Approximate values from a learned model for possibly hypothetical materials

Q: What does ML-r²SCAN give for ScRh2P2 (I4/mmm)?
A: The unscreened free-electron (Drude) plasma energy is 3.67 eV.

Task: estimate the ML-HSE result for RaZnOSe (Cmcm).
Answer: magnetic moment 0.000 μB/atom

Q: What does ML-r²SCAN give for Mg5Ga3 (Cmmm)?
A: The electronic DOS at the Fermi energy is 0.345 per eV per atom.

Q: What does ML-r²SCAN give for CaAuZn (Pnma)?
A: The reflectance at a wavelength of 550 nm is 60.5 %.

Task: estimate the ML-r2SCAN+U+rVV10 result for AgMnPO4 (Pnma).
Answer: density 5.09 g/cm^3

Task: estimate the ML-r²SCAN result for FeGaO3 (R3c).
Answer: largest frequency gap in the phonon band structure 11 1/cm

Q: What does ML-r²SCAN give for Ti8Pd3Pt (Pmm2)?
A: The volume per atom is 15.9 Å3/atom.

Task: estimate the ML-r²SCAN result for MgNi6Zn5 (Immm).
Answer: energy of cohesion 3.33 eV atom⁻¹

Task: estimate the ML-r²SCAN result for PtZn3 (Pm-3n) (remark: probably metallic, and in good metals electrons carry most of the heat).
Answer: minimum lattice contribution to the thermal conductivity 0.780 W/(m·K)

Task: estimate the ML-r²SCAN result for La8Ga2Si9Pt12Rh3 (Pmmm).
Answer: elastic modulus c66 45.6 GPa

Task: estimate the ML-r²SCAN result for Sc8Si8Ag3Ir2 (P222_1).
Answer: product of resistivity and electron mean free path along the least favourable axis 58 ×10⁻¹⁶ Ω m²

Task: estimate the ML-r²SCAN result for Sc3AsO7 (C222_1).
Answer: maximum polar-mode LO frequency ωLO 857 1/cm

Q: What does ML-r²SCAN give for Ba2Ta2N5 (C2/m)?
A: The ωp,max is 2.42 eV.

Q: What does ML-r²SCAN give for La4AgTe3Ru2Au2 (Cmm2)?
A: The F_vib(600 K) is -238 meV atom⁻¹.

Task: estimate the ML-r2SCAN+rVV10 result for La(001) on V-ended VB2(0001) (aluminium diboride structure) (remark: this method failed a lab check).
Answer: contact angle θ 0 °

Q: What does ML-r2SCAN with HSE06 band edges give for a Cl monovacancy (VCl) in SrCuTeCl (P4/nmm) (in the growth that favours it most) (remark: further charges may be stable)?
A: The defect formation energy of the -1 charge state for EF at the valence band edge is 4.00 eV.